Surrogate-model predictions

ML-estimated r2SCAN gives S on interstitial sites with charge 0 in hafnon, HfSiO4 a migration barrier of 0.52 eV.
ML-estimated r2SCAN predicts that mobile interstitial S, q = 0 in zinc-blende CdTe has a kinetic barrier to long-range diffusion of 0.57 eV.
estimated r2SCAN gives the +1 state of Lu on interstitial sites in ZnTe (zinc-blende) a rate-limiting migration barrier of 1.17 eV.
estimated r2SCAN gives migration of interstitial Te in Al2O3 in R-3c (corundum, charge 0) a migration energy of 1.55 eV.